monolayer GaTe/In (101) was studied in ML-r2SCAN+rVV10 with HSE06 band edges (remark: this method failed a lab check), where its Ec − EF at the interface equals 0.41 eV.
monolayer BiOCl/Ga (010) was studied in ML-r2SCAN+rVV10 with HSE06 band edges (remark: this method failed a lab check), where its Ec − EF at the interface equals -0.19 eV.
Within ML-r2SCAN+rVV10 with HSE06 band edges, monolayer MoSe2/Y (0001) (remark: this method failed a lab check) is found to have an Ec − EF at the interface of 0.71 eV.
monolayer Bi2Te3/PdTe2 was studied in ML-r2SCAN+rVV10 with HSE06 band edges (remark: this method failed a lab check), where its Ec − EF at the interface equals -0.37 eV.